Approximate values from a learned model (not calculations).

ML-r²SCAN+rVV10 run on a-Ta0.7Si0.21Ba0.09O2.26 (remark: a learned potential made the glass) finished: mass per unit volume = 6.3 g/cm3
ML-r²SCAN+rVV10 run on a-Al0.4Sr0.33Li0.27O1.065 (remark: a learned potential made the glass) finished: mass per unit volume = 3.5 g/cm3
ML-r²SCAN+rVV10 run on a-B0.63Si0.28Ge0.09O1.685 (remark: a learned potential made the glass) finished: mass per unit volume = 2.1 g/cm3
ML-r²SCAN+rVV10 run on amorphous Hf60Al23Si17 oxide (remark: a learned potential made the glass) finished: mass per unit volume = 7.1 g/cm3
ML-r²SCAN+rVV10 run on a-Y0.92Ti0.08OxNy (N/(N+O) = 0.5) (remark: a learned potential made the glass) finished: mass per unit volume = 5.0 g/cm3
ML-r²SCAN+rVV10 run on a-Sr0.64Al0.36O1.18 (remark: a learned potential made the glass) finished: mass per unit volume = 4.0 g/cm3
ML-r²SCAN run on Fe86Pb4W10 metallic glass (remark: a learned potential made the glass) finished: mass per unit volume = 9.4 g/cm3
ML-r²SCAN+rVV10 run on a-Zr0.32Ge0.28W0.25Ti0.15O2.25 (remark: a learned potential made the glass) finished: mass per unit volume = 4.9 g/cm3
ML-r²SCAN+rVV10 run on a-Ta0.65Ga0.19Ge0.08Zr0.08O2.23 (remark: a learned potential made the glass) finished: mass per unit volume = 6.8 g/cm3
ML-r²SCAN+rVV10 run on a-S10Se54Si15Te21 (remark: a learned potential made the glass) finished: mass per unit volume = 4.0 g/cm3
ML-r²SCAN run on La13Mo44Ta43 metallic glass (remark: a learned potential made the glass) finished: mass per unit volume = 11.7 g/cm3
ML-r²SCAN run on B17C11Fe72 metallic glass (remark: a learned potential made the glass) finished: mass per unit volume = 7.2 g/cm3
ML-r²SCAN+rVV10 run on amorphous In37Sn26Zr27Zn10 oxide (remark: a learned potential made the glass) finished: mass per unit volume = 6.3 g/cm3
ML-r²SCAN+rVV10 run on a-Zn0.29Sn0.27La0.27In0.17O1.49 (remark: a learned potential made the glass) finished: mass per unit volume = 6.3 g/cm3
ML-r²SCAN+rVV10 run on amorphous La51Hf31Ba18 oxynitride with 13% N (remark: a learned potential made the glass) finished: mass per unit volume = 6.9 g/cm3
ML-r²SCAN run on Fe80Ni6Ti14 metallic glass (remark: a learned potential made the glass) finished: mass per unit volume = 7.3 g/cm3
ML-r²SCAN+rVV10 run on a-Sb39Se53Sn8 (remark: a learned potential made the glass) finished: mass per unit volume = 5.4 g/cm3
ML-r²SCAN+rVV10 run on a-Ti0.84Ta0.16O2.08 (remark: a learned potential made the glass) finished: mass per unit volume = 4.7 g/cm3
ML-r²SCAN run on W69Zn31 metallic glass (remark: a learned potential made the glass) finished: mass per unit volume = 15.8 g/cm3
ML-r²SCAN+rVV10 run on a-Sn0.73Mg0.23P0.04O1.79 (remark: a learned potential made the glass) finished: mass per unit volume = 5.8 g/cm3
ML-r²SCAN+rVV10 run on a-Ta0.7Ti0.18Si0.06Sc0.06O2.32 (remark: a learned potential made the glass) finished: mass per unit volume = 6.6 g/cm3
ML-r²SCAN+rVV10 run on a-Ge33Se42Te25 (remark: a learned potential made the glass) finished: mass per unit volume = 4.7 g/cm3
ML-r²SCAN+rVV10 run on a-Y0.4Ge0.37Hf0.23O1.8 (remark: a learned potential made the glass) finished: mass per unit volume = 5.9 g/cm3
ML-r²SCAN+rVV10 run on a-P0.44W0.22Ge0.21Sn0.13O2.44 (remark: a learned potential made the glass) finished: mass per unit volume = 4.1 g/cm3
ML-r²SCAN+rVV10 run on amorphous S92Al8 oxynitride with 30% N (remark: a learned potential made the glass) finished: mass per unit volume = 3.0 g/cm3
ML-r²SCAN run on a-B35Co51Si14 (remark: a learned potential made the glass) finished: mass per unit volume = 7.0 g/cm3
ML-r²SCAN+rVV10 run on amorphous Ga85Zn10Se5 oxide (remark: a learned potential made the glass) finished: mass per unit volume = 5.2 g/cm3
ML-r²SCAN+rVV10 run on a-Al3S13Te84 (remark: a learned potential made the glass) finished: mass per unit volume = 5.4 g/cm3
ML-r²SCAN run on B24Co36Fe27Ta13 metallic glass (remark: a learned potential made the glass) finished: mass per unit volume = 9.7 g/cm3
ML-r²SCAN+rVV10 run on a-Zr0.78Ti0.22OxNy (N/(N+O) = 0.2) (remark: a learned potential made the glass) finished: mass per unit volume = 5.3 g/cm3
ML-r²SCAN+rVV10 run on a-Si0.47Zn0.29In0.24O1.59 (remark: a learned potential made the glass) finished: mass per unit volume = 4.2 g/cm3
ML-r²SCAN+rVV10 run on a-Ba0.66Sr0.21La0.13O1.065 (remark: a learned potential made the glass) finished: mass per unit volume = 5.4 g/cm3